Crystal  Space group  System  Functional  Remark  Result
K3NaNi2Sn2  Pm  -  ML-r2SCAN meta-GGA  -  E(VB) − E(VB−1) 0.277 eV
CaNb6Al6  Immm  -  ML-r2SCAN meta-GGA  -  density ρ 5.31 g/cm³
Ca2SiPt4Ge3  C222  -  ML-r2SCAN meta-GGA  -  unscreened free-electron (Drude) plasma energy 4.63 eV
ZnS  F-43m  Li replacing Zn  ML-r²SCAN+rVV10, against HSE06's band edges  -  deepest defect energy level (above the VBM or below the CBM, whichever is closer) 0.408 eV
Mg(NH3)2Br2  Imma  -  ML-r²SCAN+rVV10  -  phonon contribution to the Helmholtz free energy (T = 1000 K) -51 meV/atom
Ba2Ag3Ge5  Ibam  -  ML-r2SCAN meta-GGA  -  volume-specific absorption cross-section σ_abs/V of a small sphere in H₂O (700–1350 nm) 6.48 μm²/μm³
RaSc4O7  P63/m  (10-10) surface, from the bulk band edges  ML-r²SCAN+U  -  electron affinity 0.91 eV
Ti2MgCr  Fm-3m  -  ML-r2SCAN meta-GGA  -  paramagnetic Curie–Weiss temperature 837 K
AgInSnSeS2  Cmcm  -  ML-r²SCAN shifted to the HSE06 gap  -  refractive index along the c axis at 589 nm 3.85
Cs4FeH9  Pm  -  ML-r²SCAN shifted to the HSE06 gap  -  ideal solar cell efficiency for a 0.5 μm thick absorber with direct absorption only 1.9 %
RbKSe  Pnma  -  ML-r²SCAN and r²SCAN+rVV10  -  sub-bandgap reflectance 0.090
Cd2Si2AsP3  C2  -  ML-r²SCAN+rVV10 and r²SCAN  -  highest electromechanical coupling constant K² (thickness mode) 0.12 %
Ba2PtSbO6  C2/m  at 300 K  ML-r2SCAN meta-GGA  -  constant-volume heat capacity 2.18 MJ/(m³ K)
Lu2Sn3Bi  Amm2  -  ML-r2SCAN meta-GGA  -  Young's modulus 85 GPa
CsBaCuCl4  P21/m  -  ML-r²SCAN+rVV10  -  E(VB) − E(VB−1) 0.006 eV
amorphous Ir54Si29Ge17 oxide  -  -  ML-r²SCAN+rVV10  a learned potential made the glass  cation coordination number (mean) 4.54